Surrogate-model predictions

compound, functional, work of separation (WoS) [J m⁻²]
film of InSe(0001) (P6_3/mmc) on K2Pt(111), surrogate r²SCAN+rVV10, 0.3
film of Pt2Ge3(001) on YB4(100), surrogate r²SCAN+rVV10, 2.4